bilayer NbFeTe4 / ML-r2SCAN+rVV10 (remark: this method failed a lab check) / ideal work of separation 0.36 J m-2
CaThI₆ (2L) / ML-r2SCAN+rVV10 (remark: this method failed a lab check) / ideal work of separation 0.23 J m-2
TaSe₂ (2L) / ML-r2SCAN+rVV10 (remark: this method failed a lab check) / ideal work of separation 0.36 J m-2
bilayer AgTe / ML-r2SCAN+rVV10 (remark: this method failed a lab check) / ideal work of separation 0.37 J m-2
Mg₃Ge₄O₁₀(OH)₂ (2L) / ML-r2SCAN+rVV10 (remark: this method failed a lab check) / ideal work of separation 0.32 J m-2
bilayer RhBr3 / ML-r2SCAN+rVV10 (remark: this method failed a lab check) / ideal work of separation 0.23 J m-2
bilayer InCCl / ML-r2SCAN+rVV10 (remark: this method failed a lab check) / ideal work of separation 0.26 J m-2
bilayer MnCl2 / ML-r2SCAN+rVV10 (remark: this method failed a lab check) / ideal work of separation 0.19 J m-2
CdBr₂ (2L) / ML-r2SCAN+rVV10 (remark: this method failed a lab check) / ideal work of separation 0.18 J m-2
bilayer V2Te3 / ML-r2SCAN+rVV10 (remark: this method failed a lab check) / ideal work of separation 0.34 J m-2
MnCr₂Te₄ (2L) / ML-r2SCAN+rVV10 (remark: this method failed a lab check) / ideal work of separation 0.37 J m-2
bilayer ZrCl2 / ML-r2SCAN+rVV10 (remark: this method failed a lab check) / ideal work of separation 0.25 J m-2